Approximate values from a learned model for real and hypothetical materials (not simulated directly)

With an ML model of the study of adsorption in HSE06+D4 (starting from r2SCAN's structures), we obtain for the (013) surface of Be7V14In5Si9 [P21/m] an adsorption energy of hydrogen from HSE06 with the D4 dispersion correction of -1.1 eV. Calculations on amorphous Te₀.₈Ba₀.₂O₁.₈ with ML-r2SCAN+rVV10 (remark: a learned potential made the glass) yield an E_form of -1.5 eV atom⁻¹.